ML-DFT (r2SCAN) gives Hf4Ru5In (space group P4/mmm) a shear modulus of 105 GPa.
ML-DFT (r2SCAN) predicts that the SmZn$_2$In(110) surface (space group Fm$\bar{3}$m, cubic) has a work function of 3.8 eV.
ML-r2SCAN with HSE06 band edges gives interstitial tungsten (W$_{i}$) in AlTaWO$_7$ (space group P1, triclinic) (growth conditions giving the lowest defect formation energy) (remark: further charges may be stable) a formation energy with Fermi level in mid gap of -1.6 eV.
ML-RPBE gives the Sm$_4$SbTe$_3$(100) surface (space group Pm$\bar{3}$m, cubic) an adsorption energy of H by RPBE of 0.3 eV.
ML-HSE06 with spin-orbit coupling where it matters, over all directions gives Th$_7$Sc$_4$H$_3$C$_{14}$N$_{31}$ (space group P$\bar{3}$m1, trigonal) a mean electron mass of 2.2 electron masses.
ML-r2SCAN+U predicts that HfH$_2$TeO$_6$ (space group P1, triclinic) has a hole mass of 4 m_e.
ML-r2SCAN and PBEsol+U predicts that CaGe$_2$NbO$_7$ (space group C2, monoclinic) has a static permittivity of 17.
ML-DFT (r2SCAN) gives the dilute limit of Mn doping in face-centered cubic Al a heat of solution from its element of -0.6 eV.
ML-r2SCAN+rVV10 with HSE06 band edges predicts that Pt(001) on SrMoO4(001) (scheelite structure) has an electron barrier of 1.6 eV.
ML-r2SCAN+rVV10 gives K$_2$LiInAs$_2$ (space group Cmce, orthorhombic) an energy of formation of -0.7 eV per atom.
ML-DFT (r2SCAN) gives the CaNi$_2$Pt$_9$(10$\bar{1}$0) surface (space group P6/mmm, hexagonal) a surface energy of 1.6 J/m².
ML-r2SCAN+rVV10 predicts that Fm-3m Rb2O(111) on P-3m1 La2O3(0001) (remark: this method failed a lab check) has a work of separation of 0.2 J/m².
ML-DFT (r2SCAN) gives the Ba$_3$Zr–Al$_2$O$_3$ interface (remark: a learned potential made the glass; this method failed a lab check) an effective work function of 3.3 eV.
ML-r2SCAN+U gives TlTi6O4N4 (space group P21/m) an energy of formation of -2.3 eV per atom.
ML-r2SCAN+rVV10 predicts that Si$_{30.8}$Zr$_{6.8}$O$_{37.5}$N$_{25}$ glass (remark: a learned potential made the glass) has a formation energy of -2.2 eV/atom.
ML-r2SCAN+rVV10 gives Se-Sb-As-S glass (29 at.% Sb, 12 at.% As and 5 at.% S, balance Se) (remark: a learned potential made the glass) a Young's modulus of 18 GPa.
ML-r2SCAN+rVV10 with HSE06 band edges gives Cd(0001)/monolayer PtS$_2$ (remark: this method failed a lab check) an electron barrier of 0.6 eV.
ML-HSE06 + SOC predicts that SiGe (Ge fraction 0.1875)/SiGe (Ge fraction 0.3125) (substrate: Si$_{0.5}$Ge$_{0.5}$(001)) (remark: this method failed a lab check) has a hole barrier from the first layer into the second of -0.1 eV.
ML-DFT (r2SCAN) predicts that PbHfSiO$_5$ (space group P$\bar{1}$, triclinic) (temperature: 300) has a mean lattice thermal conductivity with one isotope of each element at 300 K by the Boltzmann equation in r2SCAN of 2.0 W/(m K).
ML-DFT (r2SCAN) gives WSbPt$_3$ (space group C2/c, monoclinic) a plasma frequency of 3.1 eV.
ML-DFT (r2SCAN) gives HfTaGaN (space group I$\bar{4}$, tetragonal) a bulk modulus of 193 GPa.
ML-r2SCAN+rVV10 gives the ScAs$_4$(310) surface (space group P4/mbm, tetragonal) a work function of 4.7 eV.
ML-r2SCAN+U gives TiV2O6 (space group P42/m) an energy of formation of -2.7 eV per atom.
ML-r2SCAN+rVV10 with HSE06 band edges gives cubic Rb$_2$TeCl$_6$(100) on top of cubic Cs$_2$PbCl$_6$(110) a valence offset (film less substrate) of 1.8 eV.